Sc2SnZn(331) slab (space group Fm-3m, no. 225)
functional: ML-DFT (r2SCAN)
WF: 3.77 eV

Hf3AlSe3(013) slab (space group P21/m, no. 11)
functional: ML-DFT (r2SCAN)
WF: 4.08 eV

HfZrPt2(010) slab (space group Cmcm, no. 63)
functional: ML-DFT (r2SCAN)
WF: 4.02 eV

Sc5Ru(01-13) slab (space group P3m1, no. 156)
functional: ML-r²SCAN+rVV10
WF: 3.41 eV